Surrogate-model predictions

Q: What does estimated r²SCAN+rVV10 give for P4mm PbTiO3(100) on Pnma CuSbS2(001)?
A: The work of separation is 0.56 J/m².